Crystal & Space group & Case & Theory & Remark & Result \\
\hline
orthorhombic NaCuCO$_3$ & Cmce & - & ML-r2SCAN meta-GGA & - & bulk modulus B 48.6 GPa \\
orthorhombic Mo$_5$H$_{10}$C$_5$Br$_2$N$_2$Cl$_2$ & Fdd2 & N on the H site & ML-r2SCAN with HSE06 band edges & further charges may be stable & trap level E$_t$ − E$_v$ (+1/0) 0.38 eV \\
AlGaN$_2$(0001)/VPd$_2$ interface & - & - & ML-r2SCAN meta-GGA & - & interfacial energy σ 1.47 J m⁻² \\
tetragonal PtS(101)/orthorhombic CaB$_2$O$_4$(001) interface & - & - & ML-r2SCAN+rVV10 with HSE06 band edges & - & valence band step from the substrate to the film 2.70 eV \\